Surrogate-model predictions

## Be (0001) (P6₃/mmc) deposited on PtAl (111) (P2₁3)
surrogate r²SCAN+rVV10 results
work of interfacial separation: 3.55 J m-2

## ZnCN₂ (110) (I-42d) deposited on InGaN₂ (100) (Pmc2₁) [wurtzite (11-20)]
surrogate r²SCAN+rVV10 results
work of interfacial separation: 1.11 J m-2

## LaNi₂ (111) (Fd-3m) deposited on HoMg (100) (Pm-3m)
surrogate r²SCAN+rVV10 results
work of interfacial separation: 2.34 J m-2

## Y₄C₅ (110) (Pbam) deposited on Be (10-10) (P6₃/mmc)
surrogate r²SCAN+rVV10 results
work of interfacial separation: 2.32 J m-2

## Rh (111) on top of brookite-structured TiO₂ (001)
surrogate r²SCAN+rVV10 results
remark: this method failed a lab check: a work of adhesion's change between two substrates
work of separation (WoS): 1.45 J m-2

## I4/mmm WSi2(101) on Pm-3m LaCd(111)
surrogate r²SCAN+rVV10 results
work of interfacial separation: 2.47 J m-2

## F-43m YNiBi(100) on R-3m Ca2AsI(10-14)
surrogate r²SCAN+rVV10 results
work of interfacial separation: 1.48 J m-2

## In (101) on top of SnO₂ (110)
surrogate r²SCAN+rVV10 results
remark: this method failed a lab check: a work of adhesion's change between two substrates
work of separation (WoS): 1.29 J m-2

## P63/mmc Ti2AlC(0001) on Pm-3m HfRu(100)
surrogate r²SCAN+rVV10 results
work of interfacial separation: 5.07 J m-2

## YbSi₂ (10-11) (P6/mmm) deposited on Pt₃Si (110) (C2/m)
surrogate r²SCAN+rVV10 results
work of interfacial separation: 3.09 J m-2

## LiBr (110) (Fm-3m) deposited on BeS (110) (F-43m)
surrogate r²SCAN+rVV10 results
work of interfacial separation: 0.31 J m-2

## V (100) (Im-3m) deposited on MoO₃ (100) (Pnma)
surrogate r²SCAN+rVV10 results
remark: this method failed a lab check: work of separation
work of interfacial separation: 2.92 J m-2

## V₃Si (110) (Pm-3n) deposited on PrMg (111) (Pm-3m)
surrogate r²SCAN+rVV10 results
work of interfacial separation: 3.02 J m-2

## TaB₂ (10-11) (P6/mmm) deposited on Zr₂Si (101) (I4/mcm)
surrogate r²SCAN+rVV10 results
work of interfacial separation: 3.36 J m-2

## AuSn₄ (010) (Ccce) deposited on TaAs₂ (20-1) (C2/m)
surrogate r²SCAN+rVV10 results
work of interfacial separation: 1.22 J m-2

## Pt₃Sn (111) on top of Sr-terminated SrZrO₃ (010)
surrogate r²SCAN+rVV10 results
remark: this method failed a lab check: a work of adhesion's change between two substrates
work of separation (WoS): 1.15 J m-2

## LuIr₂ (111) (Fd-3m) deposited on Pd (111) (Fm-3m)
surrogate r²SCAN+rVV10 results
work of interfacial separation: 4.31 J m-2

## Ge₂Sb₂Te₅ (0001) (P-3m1) deposited on MnS (100) (Fm-3m)
surrogate r²SCAN+rVV10 results
work of interfacial separation: 0.4 J m-2

## YRh₂ (100) (Fd-3m) deposited on Si₃Ge (110) (P-4m2) [diamond structure (100)]
surrogate r²SCAN+rVV10 results
remark: this method failed a lab check: work of separation
work of interfacial separation: 4.41 J m-2

## PrMg (100) (Pm-3m) deposited on Nb₄AlC₃ (0001) (P6₃/mmc)
surrogate r²SCAN+rVV10 results
work of interfacial separation: 2.77 J m-2

## NdTe (100) (Fm-3m) deposited on TbHg (110) (Pm-3m)
surrogate r²SCAN+rVV10 results
work of interfacial separation: 1.42 J m-2

## GaAs (110) (F-43m) deposited on CaNb₂O₄ (100) (Pbcm)
surrogate r²SCAN+rVV10 results
work of interfacial separation: 0.96 J m-2

## PrPt₂ (111) (Fd-3m) deposited on TiSi₂ (001) (Fddd)
surrogate r²SCAN+rVV10 results
work of interfacial separation: 3.23 J m-2

## LuRh₂ (110) (Fd-3m) deposited on Lu₂Si₂O₇ (110) (C2/m)
surrogate r²SCAN+rVV10 results
remark: this method failed a lab check: work of separation
work of interfacial separation: 1.42 J m-2